Machine-learning estimates, not calculations

With ML-r2SCAN+rVV10, we obtain for Hf(0001) on MgAl2O4(001) (spinel structure) (remark: this method failed a lab check: a work of adhesion's change between two substrates) a work of interfacial separation per unit area of 1.3 J/m².
With ML-r2SCAN+rVV10, we obtain for Pnma SnSe(100) on Fddd RuAl2(001) an interface separation energy of 1.2 J/m².